Output of a DFT surrogate for materials that may not exist.

Crystal	Functional	Remark	Static dielectric constant
amorphous Te62Al20Si18 oxide	ML-r²SCAN	a learned potential made the glass	12.9
amorphous Te₀.₅₂Hf₀.₃₄Al₀.₁₄O₁.₅₂₆N₀.₂₆₉	ML-r²SCAN	a learned potential made the glass	17.1
amorphous Hf₀.₈₈Ca₀.₁₂O₁.₅₈₆N₀.₁₉₆	ML-r²SCAN	a learned potential made the glass	19.5
amorphous Zn44Si30In20Sn6 oxide	ML-r²SCAN	a learned potential made the glass	10.5
amorphous 46.7HfO₂–19.8Nb₂O₅–33.5SiO₂ (mol%)	ML-r²SCAN	a learned potential made the glass	13.1
amorphous As47Ge29Te24	ML-r²SCAN	a learned potential made the glass	21.5
amorphous W₈Ge₄Te₄₆S₄₂	ML-r²SCAN	a learned potential made the glass	20.1
amorphous Ti57Al43 oxide	ML-r²SCAN	a learned potential made the glass	19.2
amorphous Ta82Ti18 oxide	ML-r²SCAN	a learned potential made the glass	20.6
amorphous 89BaO–7TiO₂–4ZrO₂ (mol%)	ML-r²SCAN	a learned potential made the glass	17.6
amorphous Si₀.₇₁Ca₀.₁₇Y₀.₁₂O₀.₇₆N₀.₆₇₄	ML-r²SCAN	a learned potential made the glass	9.8
amorphous 47.7ZrO₂–38.6HfO₂–13.6Sc₂O₃ (mol%)	ML-r²SCAN	a learned potential made the glass	21.7
amorphous Sn₁₆Te₇₅Sb₉	ML-r²SCAN	a learned potential made the glass	41.8
amorphous Ge₁₇Se₄₈S₃₅	ML-r²SCAN	a learned potential made the glass	6.50
amorphous B72Ti14Bi14 oxide	ML-r²SCAN	a learned potential made the glass	8.1
amorphous La59Nb34Ti7 oxide	ML-r²SCAN	a learned potential made the glass	23.5